Machine-learning estimates for known or invented materials (not simulated directly).

ML-r²SCAN+rVV10 run on film of Mo(110) on Sc-terminated aluminium diboride-structured ScB₂(11−21) finished: interface spacing = 1.88 Å
ML-r²SCAN, of the electrons alone, at long wavelengths run on CH₆N₆O [P2₁/c, monoclinic] finished: birefringence = 0.253
ML-r²SCAN+rVV10 run on Si₈H₄Rb₂O₄ [P2₁/c, monoclinic] finished: predicted hydrostatic deformation potential of the lowest direct gap (dE/d ln V) = 0.56 eV
ML-r²SCAN shifted to the HSE06 gap run on RhBiS [P2₁, monoclinic] finished: photon energy at which the direct absorption coefficient reaches 1 μm⁻¹ = 1.02 eV
ML-DFT-r2SCAN run on EuLa2IrO6 [P21] finished: density ρ = 8.30 g/cc
ML-DFT-r2SCAN run on Sc₃Ti₂SbP₂S [P-42₁m, tetragonal] finished: resistivity × MFP, worst axis = 69 ×10⁻¹⁶ Ω m²
ML-r²SCAN with spin–orbit coupling run on Fr₂ThS₃ [C2/m, monoclinic] finished: VB spin splitting = 0.00 meV
ML-r²SCAN+rVV10 run on ScPS₄ [P-1, triclinic], absolute temperature 300 K finished: isochoric heat capacity per unit volume = 1.58 MJ/(m³ K)
ML-r²SCAN with spin–orbit coupling run on Ra₂CuO₂Br [P-1, triclinic] finished: VB spin splitting = 0.00 meV
ML-r²SCAN shifted to the HSE06 gap with spin–orbit coupling run on Ba2Sc2Se5 [Cmcm] finished: n∞ = 2.60
ML-DFT-r2SCAN run on Y₅AuAg₄ [P4/mmm, tetragonal] finished: small-sphere absorption in water over the 700–1350 nm range = 7.19 μm²/μm³
ML-r²SCAN+rVV10 with HSE06 band edges run on defect chalcopyrite ZnAl₂Se₄(100) contacted by monoclinic TaAs₂(100) (remark: this method failed a lab check) finished: φBp = 1.59 eV
ML-DFT-r2SCAN run on Al2GaCoCu3Ni [Fm-3m] finished: interband part of Im ε(ω) at a photon energy of 0.5 eV = 54
ML-DFT-r2SCAN run on Fe₄Co₅Ge₂ [P-4m2, tetragonal] finished: lowest plasmon frequency = 18.1 eV
ML-DFT-r2SCAN run on RhNiPt₂Ga₄ [R-3m, rhombohedral] finished: interband part of Im ε(ω) at a photon energy of 5 eV = 7.41
ML-r²SCAN+rVV10 with HSE06 band edges run on I4/mmm TiAl3(112) on P21/c La2SiO5(100) (remark: this method failed a lab check) finished: φBp = 4.34 eV